Estimated by a model fitted to DFT

{"formula": "RuB₂(110) [Pmmn] grown on Nb(100) [Im-3m]", "xc": "surrogate r²SCAN+rVV10", "work of separation [J m⁻²]": 4.81}
{"formula": "CoPt(101) [P4/mmm] grown on LaRh(010) [Cmcm]", "xc": "surrogate r²SCAN+rVV10", "work of separation [J m⁻²]": 2.8}
{"formula": "TiRe(111) [Pm-3m] grown on Y₄C₅(010) [Pbam]", "xc": "surrogate r²SCAN+rVV10", "work of separation [J m⁻²]": 4.67}
{"formula": "HfTe₃(001) [P2₁/m] grown on TaNi₂(110) [I4/mmm]", "xc": "surrogate r²SCAN+rVV10", "work of separation [J m⁻²]": 1.8}
{"formula": "ScB₂(0001) [P6/mmm] grown on V₂MoO₈(010) [Cmm2]", "xc": "surrogate r²SCAN+rVV10", "remark": "this method failed a lab check: work of separation", "work of separation [J m⁻²]": 4.97}
{"formula": "CdSnAs₂(100) [I-42d] grown on OsAs₂(101) [Pnnm]", "xc": "surrogate r²SCAN+rVV10", "work of separation [J m⁻²]": 1.54}
{"formula": "V₃B₄(001) [Immm] grown on Ca(100) [Fm-3m]", "xc": "surrogate r²SCAN+rVV10", "work of separation [J m⁻²]": 1.69}
{"formula": "Ti(0001) [P6₃/mmc] grown on SrSn(001) [Cmcm]", "xc": "surrogate r²SCAN+rVV10", "work of separation [J m⁻²]": 1.95}
{"formula": "Pb(111) on top of corundum-type In₂O₃(01−12)", "xc": "surrogate r²SCAN+rVV10", "remark": "this method failed a lab check: a work of adhesion's change between two substrates", "work of separation [J m⁻²]": 0.93}
{"formula": "HfH₂(101) [I4/mmm] grown on Au(111) [Fm-3m]", "xc": "surrogate r²SCAN+rVV10", "work of separation [J m⁻²]": 2.26}
{"formula": "Co₂FeAl(100) [Fm-3m] grown on PrOI(001) [P4/nmm]", "xc": "surrogate r²SCAN+rVV10", "remark": "this method failed a lab check: work of separation", "work of separation [J m⁻²]": 0.76}
{"formula": "TaB₂(0001) [P6/mmm] grown on Pd₃B(001) [Pnma]", "xc": "surrogate r²SCAN+rVV10", "work of separation [J m⁻²]": 4.38}
{"formula": "BeSiN₂(100) [Pna2₁] grown on SrIn₂P₂(0001) [P6₃/mmc]", "xc": "surrogate r²SCAN+rVV10", "work of separation [J m⁻²]": 1.97}
{"formula": "R-3m BaGeF6(01-12) on P4/nmm LaCuOSe(100)", "xc": "surrogate r²SCAN+rVV10", "work of separation [J m⁻²]": 0.54}
{"formula": "PrCd(100) [Pm-3m] grown on Mg(10-11) [P6₃/mmc]", "xc": "surrogate r²SCAN+rVV10", "work of separation [J m⁻²]": 1.49}
{"formula": "Pa(110) [I4/mmm] grown on PaAs(100) [Fm-3m]", "xc": "surrogate r²SCAN+rVV10", "work of separation [J m⁻²]": 2.73}